## melt-quenched amorphous Si$_{21.1}$La$_{12.2}$Al$_{2.5}$O$_{64.2}$
ML-r2SCAN results
remark: a learned potential made the glass
predicted bandgap with tail states: 4.53 eV